Estimates for ideal, clean interfaces

At the surrogate r2SCAN+rVV10 level, Ni(001)/Ti2N(101) (remark: this method has passed no lab check, and failed one on pairs that react) shows a work of separation (WoS) of 3.9 J m⁻².
At the surrogate r2SCAN+rVV10 level, the Co2FeAl(110) (Fm-3m)/InGaO3(11-20) (P63/mmc) interface (remark: this method failed a lab check: work of separation) shows a work of interfacial separation of 1.9 J m⁻².
At the surrogate r2SCAN+rVV10 level, the CrO2(110) (P42/mnm)/InP(110) (F-43m) interface (remark: this method failed a lab check: work of separation) shows a work of interfacial separation of 1 J m⁻².
At the surrogate r2SCAN+rVV10 level, the BaTe2(101) (I4/mcm)/AgCl(100) (Fm-3m) interface shows a work of interfacial separation of 0.8 J m⁻².
According to surrogate r2SCAN+rVV10, Pm-3m YAg(100) on Pm-3m Ti3InN(111) has a work of interfacial separation of 2.9 J m⁻².
According to surrogate r2SCAN+rVV10, the Cu3Al(021) (Pmmn)/CuMnAs(001) (P4/nmm) interface has a work of interfacial separation of 3.1 J m⁻².
According to surrogate r2SCAN+rVV10, the NiAl(110) (Pm-3m)/Nb3B2(100) (P4/mbm) interface has a work of interfacial separation of 4.1 J m⁻².
At the surrogate r2SCAN+rVV10 level, the Ta2AlC(0001) (P63/mmc)/HfSiO4(101) (I41/amd) interface (remark: this method failed a lab check: work of separation) shows a work of interfacial separation of 1.8 J m⁻².
At the surrogate r2SCAN+rVV10 level, R-3m PdCoO2(0001) on Pbca PdSe2(001) (remark: this method failed a lab check: work of separation) shows a work of interfacial separation of 2.5 J m⁻².
At the surrogate r2SCAN+rVV10 level, the Mo3Si(111) (Pm-3n)/MgI2(0001) (P-3m1) interface (remark: this method failed a lab check: work of separation) shows a work of interfacial separation of 0.8 J m⁻².
According to surrogate r2SCAN+rVV10, the YIr2(111) (Fd-3m)/CdAs2(100) (I4122) interface (remark: this method failed a lab check: work of separation) has a work of interfacial separation of 3 J m⁻².
At the surrogate r2SCAN+rVV10 level, the FeF2(110) (P42/mnm)/MgO(100) (Fm-3m) interface shows a work of interfacial separation of 1.1 J m⁻².
According to surrogate r2SCAN+rVV10, the NbIr(110) (P4/mmm)/YGe3(021) (Cmcm) interface has a work of interfacial separation of 3.6 J m⁻².
According to surrogate r2SCAN+rVV10, the Yb(111) (Fm-3m)/CaHCl(001) (P4/nmm) interface (remark: this method failed a lab check: work of separation) has a work of interfacial separation of 0.3 J m⁻².
According to surrogate r2SCAN+rVV10, the Yb(100) (Fm-3m)/CuInSe2(101) (I-42d) interface (remark: this method failed a lab check: work of separation) has a work of interfacial separation of 2 J m⁻².
According to surrogate r2SCAN+rVV10, La(001) on Si-ended La2SiO5(010) (X1 oxyorthosilicate structure) (remark: this method failed a lab check: a work of adhesion's change between two substrates) has a work of separation (WoS) of 1.2 J m⁻².
At the surrogate r2SCAN+rVV10 level, P21/m ZrS3(001) on Fm-3m Rb2PbCl6(110) shows a work of interfacial separation of 0.2 J m⁻².
At the surrogate r2SCAN+rVV10 level, the NbB2(0001) (P6/mmm)/PbTiO3(100) (P4mm) interface (remark: this method failed a lab check: work of separation) shows a work of interfacial separation of 2.9 J m⁻².
According to surrogate r2SCAN+rVV10, NiAl(110)/Sn-ended SrSnO3(010) (remark: this method failed a lab check: a work of adhesion's change between two substrates) has a work of separation (WoS) of 2 J m⁻².
At the surrogate r2SCAN+rVV10 level, the Cu3Sn(001) (Pmmn)/CuAu(110) (P4/mmm) interface shows a work of interfacial separation of 2.2 J m⁻².
According to surrogate r2SCAN+rVV10, the Ca(100) (Fm-3m)/PdCoO2(0001) (R-3m) interface has a work of interfacial separation of 4.9 J m⁻².
At the surrogate r2SCAN+rVV10 level, R-3m Ba3P2O8(0001) on R-3m Sr3V2O8(0001) shows a work of interfacial separation of 1.4 J m⁻².
At the surrogate r2SCAN+rVV10 level, the AuSn4(001) (Ccce)/Pt2B(10-10) (P63/mmc) interface shows a work of interfacial separation of 1.9 J m⁻².
According to surrogate r2SCAN+rVV10, I4/mcm Cr5B3(101) on Fm-3m Pt(100) has a work of interfacial separation of 5.6 J m⁻².
At the surrogate r2SCAN+rVV10 level, the HfGe2(001) (Cmcm)/Gd2BiO2(001) (I4/mmm) interface shows a work of interfacial separation of 2.2 J m⁻².
At the surrogate r2SCAN+rVV10 level, the TbTe(100) (Fm-3m)/TmTl(111) (Pm-3m) interface shows a work of interfacial separation of 1.3 J m⁻².
At the surrogate r2SCAN+rVV10 level, the MoTe2(001) (P21/m)/LiBr(110) (Fm-3m) interface (remark: this method failed a lab check: work of separation) shows a work of interfacial separation of 0.2 J m⁻².
At the surrogate r2SCAN+rVV10 level, the Gd2Ti2O7(110) (Fd-3m)/MgTe2(110) (Pa-3) interface shows a work of interfacial separation of 0.6 J m⁻².
At the surrogate r2SCAN+rVV10 level, I-4 Ni3P(110) on Fm-3m CoSi2(110) shows a work of interfacial separation of 3.1 J m⁻².
At the surrogate r2SCAN+rVV10 level, the CuS(0001) (P63/mmc)/LiGa(111) (Fd-3m) interface shows a work of interfacial separation of 1.4 J m⁻².
At the surrogate r2SCAN+rVV10 level, the BaS3(100) (P-421m)/BPO4(100) (I-4) interface shows a work of interfacial separation of 1 J m⁻².
According to surrogate r2SCAN+rVV10, the ZrSi2(021) (Cmcm)/V(111) (Im-3m) interface has a work of interfacial separation of 4.5 J m⁻².